Machine-learning estimates, not calculations

Q: What does ML-predicted HSE06 hybrid DFT give for a pair made of Cu at the Hf position and F at the O position in monoclinic hafnium dioxide (remark: shallow levels aren't counted)?
A: The transition level above valence band (-1/-2) is 2.86 eV.